Estimates, from a fitted model

# ML-estimated average atomic volume [Å³]
Eu21Zn0.6Cd3.4Bi18 | 34.0
Rb1.95N0.05H0.48TeCl6 | 28.8
Be3N4SiSr | 10.15
Sr4Sb3 | 35.1
La2CdTe4 | 34.4
LiBaFeF5.82H0.18 | 13.17
K0.95Cs0.05Cl | 31.9
As2CuO7Sr [#62] | 13.47
F2GaH6NO5 | 9.26
Cl5CsGe2 | 30.3
B6H13C3O4 | 9.18
Bi2PrRu | 25.3
BrHg3O4P | 16.96
CoO6SnTe | 11.40
CsGdO8Se2 | 17.01
TbRh2B2C [I4/mmm] | 12.24
BiGd3PtS7 | 21.8
AlBr5H10N2O | 15.24
O6RbVW | 15.37
F12La2Mg [#2] | 13.56
Eu0.35Ba0.65O | 19.36
As2CsPd7V | 17.40
Ho1.6Fe0.4Se3 | 24.2
GePdY | 19.11